Learned estimates of DFT results.

With ML-r²SCAN, we obtain for Ga$_2$Ir$_2$W$_2$CsAs$_2$ (P$\bar{4}$m2, No. 115) an E$_f$ of -0.24 eV atom⁻¹.